Estimates for ideal, clean interfaces

compound	theory	remark	work of separation [J/m²]
film of YRh2(111) on RbTbS2(10-14)	estimated r2SCAN+rVV10	this method failed a lab check: work of separation	1.6